Estimates, from a fitted model

For each compound: ML-estimated bandgap [eV]; ML-estimated maximum zone-centre phonon frequency [cm-1]; ML-estimated Debye temperature [K]
Cu₃NaGeSe₃S: 1.65 350 240
Gd₂Si₅O₁₃: 6.84 1100 500
cubic LiNCl₆ [Fm-3m]: 2.78 880 190
Cu₂.₀₂₇₃Tl₀.₀₆₂₇Zn₁.₀₆Ge₀.₉₅Se₄: 1.37 270 260
NdNaSiS₄: 3.45 530 270
LuBa₂SbO₆: 4.32 770 450
MoMg₂O₄: 1.32 730 580
AsIO₇F₆: 3.63 1200 200
CaTi2ZnO6: 3.33 780 560
orthorhombic BaSrMgAs₁.₉P₀.₁ [Cmc2₁]: 1.40 280 250
Cs₂TeBr₄Cl₂: 2.32 250 130
SnTl₆S₄: 1.12 260 120
SrCe2Te5CO16: 3.19 1100 280
orthorhombic Hf₁.₈₂Ir₀.₁₈O₄ [Pbcn]: 2.59 810 430
BiZn₂VSe₆: 1.08 330 190
PdF₁.₅Cl₀.₅: 2.43 470 220
Tl₃AsSe₂.₈₅S₀.₁₅: 1.32 270 100
V₀.₈P₀.₂BiS₂O₈: 2.42 1300 320
AlMn₂BaN₃: 1.49 760 410
InNdSn₂Te₅: 0.43 140 170
K2Dy1.4Rh0.6Ti3O10: 2.28 830 490
SrZnCdTeO6: 3.52 740 380
In0.2Ga0.8P: 2.24 380 410
InKCs₂Cl₆: 4.83 310 170